Interstitial hydrogen in La3Hf2Ge2As3O20 (space group P2_1/c, #14) (under the most favorable growth conditions for the defect) was studied in ML-r2SCAN with HSE06 band edges (remark: further charges may be stable), where its defect formation energy at mid-gap equals 0.62 eV.
Within an ML model of the study of a defect (r2SCAN, against HSE06's band edges, with one trapped carrier's self-interaction removed), bismuth-site sodium in Ba2Bi2O5 (barium bismuth oxide) (space group P2_1/c, #14) (remark: further charges may be stable) is found to have a defect formation enthalpy at mid-gap EF under the growth conditions most favourable to the defect of 0.82 eV.
Zr on Nb's site in Nb2Ni3S8 (space group Pbam) (in the growth that favours it most) was studied in ML-r2SCAN with HSE06 band edges (remark: further charges may be stable), where its defect formation energy at mid-gap equals 0.81 eV.
Within ML-r2SCAN with HSE06 band edges, Si vacancy in AmAlCrSi2O8 (space group C2) (in the growth that favours it most) (remark: further charges may be stable) is found to have a defect formation energy at mid-gap of 2.57 eV.
Copper-site potassium in CuNbO3 (copper niobium oxide) (space group C2/m, #12) was studied in an ML model of the study of a defect (r2SCAN, against HSE06's band edges) (remark: further charges may be stable), where its defect formation enthalpy at mid-gap EF under the growth conditions most favourable to the defect equals 1.22 eV.
Interstitial hydrogen in hexagonal Al4SiC4 was studied in an ML model of the study of a defect (r2SCAN, against HSE06's band edges) (remark: further charges may be stable), where its defect formation enthalpy at mid-gap EF under the growth conditions most favourable to the defect equals 1.18 eV.
Germanium-site antimony in BaCu2GeS4 (space group P3_121, #152) (under the most favorable growth conditions for the defect) was studied in ML-r2SCAN with HSE06 band edges (remark: further charges may be stable), where its defect formation energy at mid-gap equals 1.19 eV.
Selenium-site nitrogen in Mg2TeSe (space group P3m1, #156) (under the most favorable growth conditions for the defect) was studied in ML-r2SCAN+rVV10 with HSE06 band edges (remark: further charges may be stable), where its defect formation energy at mid-gap equals 1.32 eV.
Within ML-r2SCAN with HSE06 band edges, sulfur-site nitrogen in FePS (space group P2_1/c, #14) (under the most favorable growth conditions for the defect) (remark: further charges may be stable) is found to have a defect formation energy at mid-gap of 2.77 eV.
Interstitial hydrogen in wurtzite-derived CdGeN2 (under the most favorable growth conditions for the defect) was studied in ML-r2SCAN with HSE06 band edges (remark: further charges may be stable), where its defect formation energy at mid-gap equals 0.41 eV.
Zinc-site titanium in leiteite ZnAs2O4 (under the most favorable growth conditions for the defect) was studied in ML-r2SCAN+rVV10 with HSE06 band edges (remark: further charges may be stable), where its defect formation energy at mid-gap equals 1.94 eV.
Within ML-r2SCAN with HSE06 band edges, S vacancy in La4Al2S9 (space group P21/c) (in the growth that favours it most) (remark: further charges may be stable) is found to have a defect formation energy at mid-gap of 0.41 eV.
Arsenic-site rhodium in BeAs2 (beryllium arsenide) (space group C2/c, #15) (under the most favorable growth conditions for the defect) was studied in ML-r2SCAN with HSE06 band edges (remark: further charges may be stable), where its defect formation energy at mid-gap equals 2.50 eV.
Yttrium-site palladium in Cs3Y(PO4)2 (space group P2_1, #4) (under the most favorable growth conditions for the defect) was studied in ML-r2SCAN with HSE06 band edges (remark: further charges may be stable), where its defect formation energy at mid-gap equals 0.63 eV.
Within ML-r2SCAN+rVV10 with HSE06 band edges, arsenic-site germanium in In3AlAs4 (indium aluminum arsenide) (space group P-43m, #215) (under the most favorable growth conditions for the defect) (remark: further charges may be stable) is found to have a defect formation energy at mid-gap of 0.71 eV.
A sulfur vacancy in CaIn2S4 (calcium indium sulfide) (space group Fddd, #70) (under the most favorable growth conditions for the defect) was studied in ML-r2SCAN with HSE06 band edges (remark: further charges may be stable), where its defect formation energy at mid-gap equals 1.32 eV.